Estimates from a network trained on simulations for known or invented materials (not calculations)

Calculations on the interchange of one Pt atom and one Mo atom in hexagonal MoPtAs (space group P-62m) (charge: 0) with ML-r2SCAN meta-GGA yield a formation energy of a close antisite pair of 1.28 eV.
Calculations on the interchange of one In atom and one Si atom in trigonal Mn2In2Si (space group P-3m1) (charge: 0) with ML-r2SCAN meta-GGA yield a formation energy of a close antisite pair of 0.59 eV.
With ML-r2SCAN meta-GGA, we obtain for Al and Ge on each other's sites in FeAl3Ge2 (space group Pbcn) (charge: 0) a formation energy of a close antisite pair of 0.43 eV.
With ML-r2SCAN meta-GGA, we obtain for the interchange of one Sr atom and one Hf atom in orthorhombic perovskite strontium hafnate (space group Pnma) (charge: 0) a formation energy of a close antisite pair of 4.15 eV.
Calculations on the interchange of one Pt atom and one Cu atom in tetragonal MnPt14Cu (space group P4/mmm) (charge: 0) with ML-r2SCAN meta-GGA yield a formation energy of a close antisite pair of 0.10 eV.
Calculations on Pd and Si on each other's sites in Pd3Si (space group Pm-3n) (charge: 0) with ML-r2SCAN meta-GGA yield a formation energy of a close antisite pair of 2.07 eV.
Calculations on the interchange of one P atom and one Hf atom in tetragonal HfZrSnP (space group P4_2/mmc) (charge: 0) with ML-r2SCAN meta-GGA yield a formation energy of a close antisite pair of 4.63 eV.
Calculations on the interchange of one Ca atom and one Na atom in triclinic Na2Ca2UO2S4 (space group P-1) (charge: 0) with ML-r2SCAN meta-GGA yield a formation energy of a close antisite pair of 0.41 eV.
Calculations on the interchange of one Al atom and one Cu atom in monoclinic Sr2Tm4Al3Cu2Ru2 (space group Cm) (charge: 0) with ML-r2SCAN meta-GGA yield a formation energy of a close antisite pair of 0.46 eV.
With ML-r2SCAN meta-GGA, we obtain for the interchange of one Pd atom and one Zr atom in rhombohedral ZrV2Pd9 (space group R-3m) (charge: 0) a formation energy of a close antisite pair of 0.99 eV.
With ML-r2SCAN meta-GGA, we obtain for the interchange of one Cl atom and one N atom in triclinic C9H13ClN2O5 (space group P-1) (charge: 0) a formation energy of a close antisite pair of 2.15 eV.
With ML-r2SCAN+rVV10, we obtain for the interchange of one Sb atom and one Hf atom in hexagonal Ni2HfSb (space group P6_3/mmc) (charge: 0) a formation energy of a close antisite pair of 2.86 eV.
Calculations on the interchange of one W atom and one S atom in hexagonal W3S4 (space group P6_3/m) (charge: 0) with ML-r2SCAN meta-GGA yield a formation energy of a close antisite pair of 7.75 eV.
Calculations on Be and Ni on each other's sites in Be7NiS8 (space group F-43m) (charge: 0) with ML-r2SCAN+rVV10 yield a formation energy of a close antisite pair of -0.15 eV.
Calculations on the interchange of one Sc atom and one Zn atom in spinel ZnSc2O4 (charge: 0) with ML-r2SCAN+U yield a formation energy of a close antisite pair of 0.84 eV.
Calculations on the interchange of one Cu atom and one Si atom in orthorhombic V2CuSi4 (space group Cmcm) (charge: 0) with ML-r2SCAN meta-GGA yield a formation energy of a close antisite pair of 1.27 eV.